Estimates for ideal, clean interfaces

surrogate r2SCAN+rVV10 predicts that Sr4As2O(101) (I4/mmm) deposited on tin dioxide (101) (P4_2/mnm) has an ideal work of separation of 1.76 J/m².